Learned estimates of DFT results for possibly hypothetical materials (not first-principles results)

Sb6H16I4O2Zr (P21/c) | ML-r2SCAN+rVV10 | estimated lowest direct bandgap including spin-orbit interaction 1.73 eV
rhombohedral Cu8SnO6 (No. 148) | ML-HSE06 | estimated lowest direct bandgap including spin-orbit interaction 1.72 eV
monoclinic ordered NaKSiS3 (No. 12) | ML-r2SCAN+rVV10 | estimated lowest direct bandgap including spin-orbit interaction 3.34 eV
monoclinic ordered K0.5Na1.5Tb6Te7N2 (No. 12) | ML-r2SCAN+rVV10 (remark: 4f levels left out) | estimated lowest direct bandgap including spin-orbit interaction 0.90 eV
tetragonal CaAl2HfO6 (No. 88) | ML-r2SCAN | estimated lowest direct bandgap including spin-orbit interaction 5.34 eV
orthorhombic RaGa4Se7 (No. 31) | ML-HSE06 | estimated lowest direct bandgap including spin-orbit interaction 2.61 eV
cubic CeO2 (No. 225) | ML-GW (G0W0 from r2SCAN) | estimated lowest direct bandgap including spin-orbit interaction 3.53 eV
triclinic BaBiO(AsO4) (No. 2) | ML-r2SCAN | estimated lowest direct bandgap including spin-orbit interaction 3.69 eV
monoclinic ordered Cs1.5Rb0.5CeO3 (No. 12) | ML-r2SCAN+rVV10 | estimated lowest direct bandgap including spin-orbit interaction 2.27 eV
tetragonal ordered Sn0.25Ge0.25Si0.5 (No. 122) | ML-HSE06 | estimated lowest direct bandgap including spin-orbit interaction 1.04 eV
triclinic La2Zn(SO4)2(TeO3)2 (No. 2) | ML-GW (G0W0 from r2SCAN) | estimated lowest direct bandgap including spin-orbit interaction 7.00 eV
monoclinic Fr3La2ScSe6 (No. 12) | ML-HSE06 | estimated lowest direct bandgap including spin-orbit interaction 2.78 eV
Na2BiGaO4 (C2) | ML-r2SCAN | estimated lowest direct bandgap including spin-orbit interaction 2.61 eV
monoclinic C5H4NBr3 (No. 12) | ML-r2SCAN+rVV10 | estimated lowest direct bandgap including spin-orbit interaction 2.67 eV
monoclinic LiCdHF6 (No. 8) | ML-HSE06 | estimated lowest direct bandgap including spin-orbit interaction 4.11 eV
Rb2FrCa2F7 (I4/mmm) | ML-r2SCAN | estimated lowest direct bandgap including spin-orbit interaction 6.80 eV